Learned estimates of DFT results for known or invented materials:

With ML-DFT (r2SCAN), we obtain for the (021) surface of Na$_{12}$Y$_{11}$In$_3$HgO$_{28}$ (space group #65) a surface energy γ of 0.83 J m⁻².

With ML-DD-RSH-CAM, we obtain for Te vacancy in Cd4SeTe3 (space group P-43m) (remark: further charges may be stable) a (0/-) acceptor level above the valence band of 1.83 eV.

With ML-r2SCAN+rVV10, we obtain for amorphous In$_{15}$Sb$_{85}$ (remark: a learned potential made the glass) a volumetric mass density of 6.23 g/cm3.

With ML-DFT (r2SCAN), we obtain for Er$_3$NiSi$_3$ (space group #12) an electron-phonon resistivity at 300 K of 64 uOhm cm.

With ML-r2SCAN with HSE06 band edges, we obtain for YZn$_3$ on a β-Ga$_2$O$_3$(001) substrate (remark: this method failed a lab check) a φ$_{Bn}$ of -0.09 eV.

With ML-hybrid DFT (HSE06), we obtain for Na$_3$AgBr$_4$ (space group #20) an estimated E$_{gap}$ of 3.82 eV.

With ML-DFT (r2SCAN), we obtain for the (111) surface of Heusler LiRhGa$_2$ a work function Φ of 3.47 eV.

With ML-r2SCAN+rVV10, we obtain for Cs$_2$TlSb (space group #11) (remark: without LO-TO splitting) a highest Γ-point phonon frequency of 141 1/cm.

Calculations on LaScTeS6 (space group P-1) with ML-DFT (r2SCAN) yield a ΔH$_f$ of -1.26 eV atom⁻¹.

With ML-DFT (r2SCAN), we obtain for the (110) surface of K3Pa2UN6 (space group C2/m) (from the bulk band edges) an ionisation energy of 2.14 eV.

With ML-DFT (r2SCAN), we obtain for Zr$_5$Si$_3$ on a H-terminated diamond(001) substrate a specific interfacial energy of 2.10 J m⁻².

Calculations on amorphous C$_{49}$H$_{51}$ (at.%, mass density 1.624 g cm⁻³) with ML-r2SCAN+rVV10 (remark: a learned potential made the glass) yield an elastic modulus of 72 GPa.

With ML-DFT (r2SCAN), we obtain for Al$_2$GeSb$_3$Ir$_3$ (space group #12) a mean linear CTE at 300 K of 8.0 ×10⁻⁶ K⁻¹.

Calculations on Li$_7$NbO$_6$ (space group #198) with ML-hybrid DFT (HSE06) yield an estimated E$_{gap}$ of 5.62 eV.

Calculations on NbGe$_2$ on a Ge(110) substrate with ML-r2SCAN with HSE06 band edges (remark: this method failed a lab check) yield a φ$_{Bn}$ of 0.58 eV.

With ML-r2SCAN, quasi-harmonic to first order, we obtain for Dy$_3$Fe$_3$Sb$_4$ (space group #220) a mean linear thermal expansion coefficient at 300 K from r2SCAN of 13.9 ×10⁻⁶ K⁻¹.